Crystal & Space group & Theory & Mean linear thermal expansion coefficient at 300 K from r2SCAN [ppm/°C] \\
\hline
MnCoAl$_2$ & Immm, #71 & ML-r2SCAN, quasi-harmonic to first order & 11.4 \\